La3Ru2Ga9 (Immm) was studied in ML-DFT-r2SCAN, where its free-carrier plasma frequency equals 2.41 eV.
Within ML-DFT-r2SCAN, Y8CrCo15 (R-3m) is found to have a free-carrier plasma frequency of 2.32 eV.